Wherever a method is named below, the value is a machine-learned estimate of what it would give, not a calculation or measurement. Some random noise has been added.

In estimated r2SCAN, the dopant segregation energy (best interface site relative to the semiconductor interior, negative if the interface is preferred) associated with an interface between NbCr2 and Si(111) containing Sb substituting for Si (remark: an idealized interface) is -0.53 eV.
The table lists the estimated r2SCAN work of separation (relaxed, with the impurity staying on whichever surface gives the lower energy) for the Sn(100)/TiSi(001) (FeB structure) boundary decorated with 9.9e14 Mn atoms per square centimetre (remark: not checked against measurements) as 3.0 J/m².
Entry for Au(001) on VN(110) (rock salt structure) with 2.8e14 atoms/cm² of N where the two meet (remark: not checked against measurements): estimated r2SCAN impurity-modified work of separation = 0.7 J/m².
Question: For C occupying one Si site where amorphous Dy2O3 meets SiGe(001) (remark: an idealized interface; a learned potential made the glass), what is the segregation energy (negative when the best interface site is more stable than a site inside the semiconductor) in estimated r2SCAN? Answer: -0.97 eV.
The entry for the nearest-neighbour pair of one Ta atom in an interstitial position and substitutional Zr on the Ga site in GaSb (F-43m) records the estimated HSE06 neutral-pair binding energy as 1.07 eV.
For a film of La(001) on GaN(11-20) (wurtzite structure) with a sheet density of 2.6e14 N atoms per cm² at the interface (remark: this method failed its lab check), the relaxed separation work (lower of the values for leaving the impurity on the film or on the substrate) expected from estimated r2SCAN+rVV10 is 2.8 J/m2.
System: the Tl (hcp)/Ge(111) interface with Mg substituting for Ge (remark: an idealized interface); functional: estimated r2SCAN; segregation energy: about -0.8 eV.
The estimated HSE06 result for the pair binding energy of Co substituting for Si and a single Pt interstitial in adjacent positions in the SiGe, ordered as zinc blende (the real alloy is random) lattice (remark: all defects neutral) is 1.5 eV.
Next is Pb(001) on RhSi(110) (FeSi structure) with 9.2 atoms of Ti per square nanometre trapped beneath the film (remark: this method has passed no lab check, and failed one on pairs that react), where estimated r2SCAN+rVV10 puts the work of separation at 2.1 J/m2.
Estimated r2SCAN+rVV10 | Cu(111) in contact with TiO2(110) (rutile structure) across an interface containing C at 9.1 atoms per nm² (remark: this method failed a lab check: a work of adhesion's change between two substrates) | relaxed work of separation (impurity left on the energetically preferred surface) | 1.0 J/m2
Within the estimated r2SCAN+rVV10 approximation, the relaxed interfacial work of separation for B-ended ZrB2(0001) (aluminium diboride structure) coated with Sb(0001), with Cl at an areal density of 8.7 nm^-2 at the boundary (remark: this method has passed no lab check, and failed one on pairs that react) takes the value 0.6 J/m².
What does estimated r2SCAN give for the best-site segregation energy (interface minus semiconductor interior) of a substitutional In atom at the TiPt8 (relaxed from COD 1522696)/SiGe(110) interface (remark: an idealized interface)? -1.1 eV.
The estimated r2SCAN data give the segregation energy (minimum dopant energy over interface sites minus its energy within the semiconductor) for Bi on a host lattice site located at the Si(001)/amorphous Al0.6Si0.4O1.7 boundary (remark: an idealized interface; a learned potential made the glass) as -1.0 eV.
The entry for baddeleyite-type ZrO2(111) covered first with 4.0e14 Zr atoms per square centimetre and then with Cr(110) (remark: this method failed a lab check: a work of adhesion's change between two substrates) records the estimated r2SCAN+rVV10 interfacial work of separation as 1.0 J/m2.
